{"compound": "monoclinic As3 Cs6 Ga1", "space_group": "No. 11", "system": "(10-1) face", "method": "an ML model of the study of adsorption in HSE06 (starting from r2SCAN's structures)", "adsorption energy of CO by HSE06 [eV]": -0.4}
{"compound": "hexagonal Sb4 Th5", "space_group": "No. 193", "system": "(10-10) face", "method": "ML-DFT-r2SCAN", "adsorption energy of F by r2SCAN [eV]": -3.0}
{"compound": "tetragonal C6 Ga2 Ge2 Ni3 Ta8", "space_group": "No. 81", "system": "(102) face", "method": "ML-RPBE", "adsorption energy of NH by RPBE [eV]": -0.9}
{"compound": "orthorhombic Mg1 O2 Sr1", "space_group": "No. 62", "system": "(001) face", "method": "an ML model of the study of adsorption in HSE06+D4 (starting from r2SCAN's structures)", "adsorption energy of F by HSE06+D4 [eV]": 0.1}
{"compound": "monoclinic Co3 Ga4 Ir2 Rh1", "space_group": "No. 12", "system": "(001) face", "method": "ML-RPBE", "adsorption energy of O by RPBE [eV]": 0.7}
{"compound": "cubic Co2 Cr1 Sb1", "space_group": "No. 225", "system": "(110) face", "method": "ML-BEEF-vdW, on RPBE's structures", "adsorption energy of S by BEEF-vdW [eV]": -2.4}
{"compound": "Fe3Nb2", "space_group": "P-3m1", "system": "(0001) surface", "method": "an ML model of the study of adsorption in HSE06 (starting from r2SCAN's structures)", "adsorption energy of OH by HSE06 [eV]": -1.4}
{"compound": "CeRu2P2", "space_group": "I4/mmm", "system": "(001) surface", "method": "ML-RPBE", "adsorption energy of O by RPBE [eV]": -1.5}
{"compound": "tetragonal Ge2 Mn1 Zr1", "space_group": "No. 129", "system": "(111) face", "method": "ML-DFT-r2SCAN", "adsorption energy of CO by r2SCAN [eV]": -1.4}
{"compound": "Ti3Cr2Si4", "space_group": "P-3m1", "system": "(0001) surface", "method": "ML-DFT-r2SCAN", "adsorption energy of F by r2SCAN [eV]": -1.8}
{"compound": "tetragonal Au1 Ru8", "space_group": "No. 139", "system": "(110) face", "method": "ML-RPBE", "adsorption energy of H by RPBE [eV]": -0.4}
{"compound": "orthorhombic Ba1 Cd1 Rh1", "space_group": "No. 62", "system": "(210) face", "method": "an ML model of the study of adsorption in HSE06 (starting from r2SCAN's structures)", "adsorption energy of H by HSE06 [eV]": -0.7}